These calculated values have been blurred a little, so none is exact.

For a gallium dopant on an indium site next to the oxygen vacancy in bixbyite In2O3, the lowest energy found at a separation of 4.31 Å relative to the nearest-neighbor pair (charge state +2) at the approximate DFT (r2SCAN) level of theory is 0.8 eV.
We consider a hafnium dopant on a zirconium site next to the oxygen vacancy in monoclinic O2Zr (P21/c), for which the approximate DFT (r2SCAN) lowest energy found at a separation of 4.91 Å relative to the nearest-neighbor pair (charge state +2) is about 0.00 eV.
As for a calcium dopant on a hafnium site next to a tin dopant on a hafnium site in monoclinic HfO2 (P21/c), the lowest energy found at a separation of 4.54 Å relative to the nearest-neighbor pair (charge state -2) with approximate DFT (r2SCAN) comes out at 0.2 eV.
For Mg on Si's site next to a vacancy of C in 4H-SiC (P63mc), the lowest energy found at a separation of 3.61 Å relative to the nearest-neighbor pair (charge state -2) expected from approximate DFT (r2SCAN) is about 1.51 eV.
As for a substitutional arsenic atom next to a substitutional bismuth atom in α-Ge, the lowest energy found at a separation of 4.71 Å relative to the nearest-neighbor pair (charge state +2) with approximate DFT (r2SCAN) comes out at about 0.0 eV.
Density functional theory with approximate DFT (r2SCAN) puts the lowest energy found at a separation of 3.73 Å relative to the nearest-neighbor pair (charge state +2) for a fluorine dopant on a nitrogen site next to an indium dopant on a gallium site in wurtzite GaN (P63mc) at 0.2 eV.
Estimated lowest energy found at a separation of 4.37 Å relative to the nearest-neighbor pair (charge state 0) for a magnesium dopant on an aluminum site next to an oxygen dopant on a nitrogen site in wurtzite AlN (approximate DFT (r2SCAN)): about 0.54 eV.
Approximate DFT (r2SCAN) lowest energy found at a separation of 3.85 Å relative to the nearest-neighbor pair (charge state +1) for a substitutional aluminum atom next to a substitutional tellurium atom in c-Si: about 0.72 eV.
For the lowest energy found at a separation of 3.55 Å relative to the nearest-neighbor pair (charge state +1) of Ge on Ga's site next to S on O's site in β-Ga2O3 (C2/m), approximate DFT (r2SCAN) yields about 0.04 eV.
The lowest energy found at a separation of 4.64 Å relative to the nearest-neighbor pair (charge state +3) for Zr on La's site next to a vacancy of O in hexagonal La2O3 (P-3m1), according to approximate DFT (r2SCAN), is about 0.85 eV.
Approximate DFT (r2SCAN) lowest energy found at a separation of 3.86 Å relative to the nearest-neighbor pair (charge state 0) for a hafnium dopant on an aluminum site next to a nitrogen dopant on an oxygen site in alpha-Al2O3: 0.58 eV.
Approximate DFT (r2SCAN) lowest energy found at a separation of 3.94 Å relative to the nearest-neighbor pair (charge state +2) for a fluorine dopant on an oxygen site next to a silicon dopant on a gallium site in monoclinic GaInO4Zn (P2/m, modeled as an ordered alloy): about 0.21 eV.
Within the approximate DFT (r2SCAN) approximation, the lowest energy found at a separation of 4.47 Å relative to the nearest-neighbor pair (charge state +2) for Si on Ga's site next to Zr on Ga's site in β-Ga2O3 (C2/m) takes the value about -0.04 eV.
Question: For a beryllium dopant on a gallium site next to a lithium dopant on a gallium site in monoclinic Ga2O3, what is the lowest energy found at a separation of 4.47 Å relative to the nearest-neighbor pair (charge state -3) in approximate DFT (r2SCAN)? Answer: about -0.29 eV.
According to approximate DFT (r2SCAN), the lowest energy found at a separation of 5.67 Å relative to the nearest-neighbor pair (charge state -4) for a beryllium dopant on a gallium site next to the gallium vacancy in zinc-blende AsGa (F-43m) (remark: Be_Ga–v_Ga can rearrange into a lower defect) equals -0.2 eV.
